Rough figures, taken from calculations and perturbed at random

approximate HSE gives vanadium migration by the interstitial mechanism in Al2O3 (C2/m) (θ-phase, charge +2, unpaired electrons: 3) (remark: r2SCAN's barrier changed by +0.36 eV from the smaller supercell to the larger, so it may not be converged in the cell's size; By the program's test, r2SCAN's top is a crossing of two electronic states, and not a smooth saddle) a migration barrier (along [0 1 0]) of 0.89 eV. approximate HSE06 gives Li on Ga's site next to S on N's site in hexagonal GaN a ε(+1/0) − E_V of 0.57 eV. approximate HSE06 predicts that the W interstitial, q = +4 in In2O3 (Ia-3) (bixbyite) (remark: In r2SCAN a form with the displaced host atom further from the guest, or the host further rearranged, lies up to 1.2 eV below the lowest compact form; If the spin changes on the way, to 2 unpaired electrons, the barrier in r2SCAN could be as low as 1.58 eV; If the spin changes on the way, to 2 unpaired electrons, the barrier in HSE06 could be as low as 1.50 eV) has a migration enthalpy (in all three dimensions) of 2.34 eV. approximate HSE06 gives a Sn_Si substitution paired with an extra, interstitial nitrogen atom in silicon a thermodynamic 0/-1 level above the valence band of 1.19 eV. approximate HSE06 gives the first-neighbour pair formed by C substituting for Si and O on the C sublattice in 3C-SiC a CBM-referenced depth of ε(+2/+1) of 0.9 eV. approximate HSE06 gives the nearest-neighbour pair of Ta at a site normally held by W and a single Cl atom replacing Se in 2H-WSe2 (P63/mmc) a binding energy (positive if they attract) (Cl_Se(+1) + Ta_W(-1) → Cl_Se–Ta_W(0)) of 0.92 eV. approximate HSE06 gives substitutional Y on the Zr site next to N at a site normally held by O in zircon, ZrSiO4 a binding energy (positive if they attract) (Fermi level at the host's own trapped electron's level) of -0.66 eV. approximate HSE06 predicts that Ca at a site normally held by Ga with C occupying one O site as its nearest neighbour in monoclinic Ga2O3 (remark: the host may rearrange around C_O–Ca_Ga(+1)) has a +1/0 ionization level above the VBM of 2.58 eV. approximate HSE06 predicts that oxygen substituting for phosphorus next to zinc replacing an indium atom in zinc-blende InP has a complex binding energy with E_F at mid-gap of 1.07 eV. approximate r2SCAN predicts that interstitial C diffusion in ZrO2 (P21/c) (monoclinic, charge -2) has a migration enthalpy (within the (1 0 0) plane) of 2 eV. approximate HSE06 predicts that S occupying one O site and the Sr_Hf substitutional defect side by side in monoclinic HfO2 (P21/c) has a binding energy of the pair in charge state 0 of 1.33 eV. approximate HSE06 predicts that F on O's site next to a vacancy of Ti in rutile (TiO2) (remark: sensitive to the host's soft mode; F_O–v_Ti can rearrange into a lower defect) has a binding energy for F_O(+1) + v_Ti(-4) → F_O–v_Ti(-3) of 0.16 eV. approximate HSE06 gives a complex of substitutional C on the As sublattice and a Ga_As substitution in zinc-blende GaAs a +1/0 level, VBM-referenced of 0.5 eV. approximate HSE06 predicts that the first-neighbour pair formed by Mg at a site normally held by Al and C occupying one N site in wurtzite AlN (remark: C_N–Mg_Al(+5) can rearrange into a lower defect; C_N–Mg_Al(+5) may not be converged; C_N–Mg_Al(+4) can rearrange into a lower defect; C_N–Mg_Al(+4) may not be converged) has a +5/+4 level relative to the VBM of 0.62 eV. approximate HSE06 gives As_int [-1] in MgO (Fm-3m) (rock-salt) an activation energy for migration (in all three dimensions) of 0.89 eV. approximate HSE06 predicts that a complex of substitutional Sn on the Ga sublattice and a F_i interstitial in crystalline InGaZnO4, with Ga and Zn ordered in rows (remark: F_i can rearrange into a lower defect) has a neutral-state association energy of 3.08 eV.